Estimated by a model fitted to DFT

{"formula": "Sc2O3", "case": "diffusing Hf interstitials [+4], bixbyite", "xc": "ML-estimated HSE06", "migration barrier [eV]": 2.27}
{"formula": "MgO", "sg": "Fm-3m", "case": "Y hopping via vacancies, rock-salt, on Mg's site, paired with a vacancy of Mg, charge -1", "xc": "ML-estimated HSE06", "rate-limiting migration barrier [eV]": 2.77}
{"formula": "LiTaO3", "sg": "R3c", "case": "interstitial ruthenium diffusion, rhombohedral, charge +2", "xc": "ML-HSE06", "migration energy [eV]": 2.67}
{"formula": "SiC", "sg": "P63mc", "case": "Mn interstitial, q = +1, 4H", "xc": "estimated HSE06", "rate-limiting migration barrier [eV]": 3.36}
{"formula": "HfO2", "case": "Si_i [+2], monoclinic", "xc": "ML-predicted r2SCAN", "migration energy [eV]": 2.74}